Machine-learning estimates, not calculations

ML-predicted HSE06 gives the 1NN complex of an extra Be atom between lattice sites with the H interstitial in silicon a binding energy of the pair in charge state +1 of 1.75 eV.
surrogate HSE06 predicts that the Mg_In-Sr_In complex in CuAu-I ordered InGaAs2 (an ordered alloy) (remark: shallow levels aren't counted) has a -1/-2 ionization level above the VBM of 0.22 eV.
ML-predicted HSE06 gives Y substituting for Ti as a nearest neighbour of the Co interstitial in anatase TiO2 (space group I41/amd) (remark: shallow levels aren't counted) an energy of the +1/0 transition below the conduction band bottom of 0.79 eV.
ML-HSE06 gives substitutional Ca on the Y site adjacent to Ta on the Y sublattice in bixbyite Y2O3 a binding energy at E_F = mid-gap of 0.68 eV.
ML-estimated HSE06 gives an O atom at an interstitial site beside Se replacing an O atom in wurtzite BeO (space group P63mc) (remark: shallow levels aren't counted) a 0/-2 level, VBM-referenced of 5.45 eV.
estimated HSE06 gives Bi at a site normally held by C directly beside S occupying one C site in diamond (C) (remark: shallow levels aren't counted) a transition level for 0/-1 relative to the VBM of 4.04 eV.
ML-HSE06 predicts that Ga occupying one Si site adjacent to substitutional Au on the C site in 4H-SiC has a charge-neutral pair binding energy of 1.92 eV.
surrogate HSE06 predicts that a nearest-neighbor pair of interstitial Ni and a Be atom at an interstitial site in corundum (Al2O3) (remark: shallow levels aren't counted) has a transition level above valence band (+4/+3) of 2.22 eV.
surrogate HSE06 predicts that the As_Se-Y_Zn complex in zinc-blende ZnSe has a defect-pair binding energy for As_Se(0) + Y_Zn(+1) → As_Se–Y_Zn(+1) of 0.27 eV.
ML-HSE06 gives the In_Ga-Mn_i complex in wurtzite GaN a neutral binding energy of 0.09 eV.
surrogate HSE06 predicts that the 1NN complex of the Si-on-N substitution with one Zn atom in place of a host Si atom in beta-Si3N4 (space group P63/m) has a pair binding energy (Si_N(+1) + Zn_Si(0) → Si_N–Zn_Si(+1)) of 4.86 eV.
ML-HSE06 gives Ta on the Hf site next to interstitial Cr in HfO2 (space group Pca21) (remark: shallow levels aren't counted) a thermodynamic charge transition level (0/-1) from the valence band of 4.83 eV.
ML-predicted HSE06 predicts that Be on the Ga site paired with an extra, interstitial F atom in zinc-blende GaAs has a binding energy of the complex formed via Be_Ga(-1) + F_i(+1) → Be_Ga–F_i(0) of 0.7 eV.
estimated r2SCAN predicts that Al(i)^+3 in InP (zinc-blende) has an activation energy for migration of 1.46 eV.
ML-estimated HSE06 hybrid DFT gives a vanadium interstitial defect adjacent to a nitrogen substitutional on arsenic in B3 AlAs an E_bind (N_As^0 + vanadium_i^0 + e⁻ → (N_As–vanadium_i)^-1, energy cost of separating the pair) of 0.69 eV.
ML-estimated HSE06 predicts that Ge at a site normally held by Zr adjacent to As at a site normally held by Si in zircon (ZrSiO4) has a binding energy (positive if they attract) (between neutral defects) of 0.82 eV.